# ML estimates

crystal & space group & case & functional & remark & result \\
\hline
BaIr6In12 & R-3m & - & ML-r2SCAN & - & K0 98 GPa \\
melt-quenched amorphous niobium-arsenic-selenium (19 at.% Nb, 14 at.% As and 67 at.% Se) & - & - & ML-r2SCAN+rVV10 & a learned potential made the glass & energy of formation -0.4 eV/atom \\
TiMoBi4 & Cm & - & ML-HSE06+D3 & - & E_form 0.0 eV/atom \\
TiN(100) [Fm-3m] on an InGa3N4(010) [Cm] [wurtzite (11-20)] substrate & - & - & ML-r2SCAN+rVV10 with HSE06 band edges & this method failed a lab check & n-type SBH 0.1 eV \\
β-Al1.25Ga0.75O3/β-Al0.5Ga1.5O3 on β-Ga2O3(−201) & - & - & an ML model of a dielectric-dependent hybrid + SOC & this method failed a lab check & conduction band lineup (second layer measured from the first layer) -0.7 eV \\
YIn3O6 & P21/c & (100) facet & ML-r2SCAN & - & VBM depth below vacuum 6.1 eV \\
Np3Cu4PO14 & P-1 & - & ML-r2SCAN+U and HSE06 & - & electronic part of the relative permittivity (εel) 4.5 \\
TeOF2 & P21 & - & ML-r2SCAN+rVV10 & without LO-TO splitting & ω_max(Γ) 800 cm^-1 \\
Fe4Pt5Au & P4/mmm & (105) facet & ML-r2SCAN & - & workfunction 5.0 eV \\
Ac4O7 & P-1 & (110) facet & an ML model of the study of adsorption in HSE06+D4 (starting from r2SCAN's structures) & - & sulfur adsorption energy E_ads at the HSE06-D4 level -0.5 eV \\
Mo5Pt6Cu & Immm & - & ML-r2SCAN & - & E_form -0.3 eV/atom \\
Ca2TmAl3 & C2 & (101) facet & ML-r2SCAN & - & workfunction 3.2 eV \\